Surrogate-model predictions

When Zr on B's site next to a vacancy of N in bulk hexagonal BN is calculated with ML-estimated HSE06 (remark: shallow levels aren't counted), the transition level for +2/+1 relative to the VBM is 1.15 eV.
When the nearest-neighbour pair of a single I atom replacing N and Te on the N sublattice in orthorhombic Si2N2O is calculated with estimated HSE06 (remark: shallow levels aren't counted), the ε(-1/-3) − E_V is 6.51 eV.